Surrogate-model predictions for known or invented materials.

We ran ML-r²SCAN on SrPdSi (space group Pnma) and found that its DOS at the Fermi level is 0.44 per eV per atom.
When strontium borophosphate (space group P3_121, trigonal) is calculated with ML-HSE, the R (below E_g) is 0.057.
We ran ML-r²SCAN shifted to the HSE06 gap on Sr10Sc6Si13N30 (space group P1) and found that its index of refraction n for 589 nm light is 2.2.
We ran ML-r²SCAN on Sc9GaAl2 (space group P4/mmm) and found that its transverse acoustic velocity is 3.7 km s⁻¹.
We ran ML-r²SCAN on Zn3AgLa (space group Cmcm, orthorhombic) and found that its minimum unscreened ħω_p over polarizations is 3.4 eV.
When GaAg3Ba4 (space group Pmm2, orthorhombic) is calculated with ML-r²SCAN, the R(650 nm) is 56 %.
We ran ML-r²SCAN on Mo6Mn2Ti (space group C2/m, monoclinic) and found that its ρλ along the most favorable axis is 13 ×10⁻¹⁶ Ω m².
When Sn4Cu4ZnMg3Hf4 (space group P4mm, tetragonal) is calculated with ML-r²SCAN, the elastic constant C13 is 68 GPa.